crystal  space group  system  functional  frequency below which heat is carried (90%) [cm-1]
BaAu2F8  I422  at 300 K  ML-DFT-r2SCAN  82
strontium hexafluorogermanate  R-3m  at 300 kelvin  ML-DFT-r2SCAN  326
Na7Hf4AgF24 (sodium hafnium silver fluoride)  P-31m  at 300 kelvin  ML-DFT-r2SCAN  199
BiY2AlO6  R3  at 300 K  ML-DFT-r2SCAN  174
LiZnAuF6 (lithium zinc gold fluoride)  P2_1/c  at 300 kelvin  ML-DFT-r2SCAN  139
K2RbNb3O6 (potassium rubidium niobium oxide)  Pnn2  at 300 kelvin  ML-DFT-r2SCAN  252
KTbTe2  R-3m  at 300 K  ML-r²SCAN+rVV10  93
Gd8Bi16BrCl7O32  P1  at 300 K  ML-DFT-r2SCAN  190